Estimates, from a fitted model

For each compound: ML-estimated thermal conductivity [W/(m K)]; ML-estimated bulk modulus B [GPa]; ML-estimated highest optical phonon frequency [cm⁻¹]; ML-estimated Debye characteristic temperature [K]; ML-estimated Vickers hardness [GPa]
CuCo0.2Sn1.8S4 is 1.3, 63, 358, 273, 2.70
Si3F0.05N3.66O0.22 is 30, 221, 1087, 924, 27.3
BeFe1.982Cr0.018O4 is 9, 188, 833, 650, 10.5
CaH2SO4 is 2.0, 39.4, 2406, 382, 2.23
SrCu2Se2 is 1.3, 59, 194, 231, 1.54
BiLiSe2 is 0.8, 40.4, 218, 204, 0.98
Rb4PdCl6 is 0.73, 15.7, 287, 162, 0.78
aluminum monoselenide is 14, 30.1, 445, 243, 1.82
Nb0.98Ta0.02Br5 is 0.8, 10.8, 300, 127, 0.96
B0.8N0.2 is 100, 213, 1304, 1400, 37.5
La2Cs7Cl13 is 0.62, 15.1, 240, 139, 0.60
Er2Si2Se7 is 1.4, 43.1, 481, 212, 2.58
Nb3.16Ir0.84 is 25, 231, 277, 365, 6.5
Ag3Zn2F7 is 1.4, 75, 473, 259, 1.68
Ni3Nb3Sb4 is 5.0, 125, 294, 317, 6.3